{"compound": "Ba2GaO4", "space_group": "I4/mmm", "method": "ML-r²SCAN", "c_V(298 K) [J g⁻¹ K⁻¹]": 0.377}
{"compound": "CaInSb", "space_group": "P21/c", "method": "ML-r2SCAN+rVV10", "c_V(298 K) [J g⁻¹ K⁻¹]": 0.260}